Estimated by a model fitted to DFT

When Pm-3m LiTl(110) on I41/amd Zr9S2(001) is calculated with ML-estimated r2SCAN+rVV10, the ideal work of separation (W_sep) is 2.1 J/m². When a BaSnO3(110)/NdOBr(001) stack is calculated with ML-estimated r2SCAN+rVV10, the ideal work of separation (W_sep) is 0.7 J/m². When Na(110) on InTaO4(010) (wolframite structure) is calculated with ML-estimated r2SCAN+rVV10 (remark: this method failed a lab check: a work of adhesion's change between two substrates), the separation work is 1.6 J/m². We ran ML-estimated r2SCAN+rVV10 on Nb(110) in contact with C49-structured HfSi2(101) (remark: this method has passed no lab check, and failed one on pairs that react) and found that its separation work is 3.9 J/m². We ran ML-estimated r2SCAN+rVV10 on a TaB(001)/Nb3B4(101) stack and found that its ideal work of separation (W_sep) is 4.7 J/m². We ran ML-estimated r2SCAN+rVV10 on a ScRh3(110)/K2O(110) stack (remark: this method failed a lab check: work of separation) and found that its ideal work of separation (W_sep) is 1.3 J/m². We ran ML-estimated r2SCAN+rVV10 on Rh(001) in contact with molybdenum disilicide-structured MoSi2(110) (remark: this method has passed no lab check, and failed one on pairs that react) and found that its separation work is 5.1 J/m². We ran ML-estimated r2SCAN+rVV10 on a TiSi2(021) [Cmcm]/RbYS2(11-20) stack (remark: this method failed a lab check: work of separation) and found that its ideal work of separation (W_sep) is 0.9 J/m². When a V3B2(110)/AlB2(0001) stack is calculated with ML-estimated r2SCAN+rVV10, the ideal work of separation (W_sep) is 5.9 J/m². When I4/m Ti4O5(001) on I-43d Cu15Si4(100) is calculated with ML-estimated r2SCAN+rVV10, the ideal work of separation (W_sep) is 2 J/m². When Y(0001) in contact with Co2Si-structured Ni2Si(210) is calculated with ML-estimated r2SCAN+rVV10 (remark: this method has passed no lab check, and failed one on pairs that react), the separation work is 3.5 J/m². When a Ni3S2(01-12)/ScPd3(110) stack is calculated with ML-estimated r2SCAN+rVV10, the ideal work of separation (W_sep) is 3.4 J/m². We ran ML-estimated r2SCAN+rVV10 on Fm-3m HoTe(100) on P63/mcm Zr5Al3C(10-10) and found that its ideal work of separation (W_sep) is 1.6 J/m². When P6/mmm CoSn(10-10) on Fd-3m YNi2(111) is calculated with ML-estimated r2SCAN+rVV10, the ideal work of separation (W_sep) is 3.2 J/m². We ran ML-estimated r2SCAN+rVV10 on Cmcm CaTi2O4(010) on Cmcm NbB(010) and found that its ideal work of separation (W_sep) is 3.7 J/m². We ran ML-estimated r2SCAN+rVV10 on a TaIr3(100)/Ag(111) stack and found that its ideal work of separation (W_sep) is 3.4 J/m².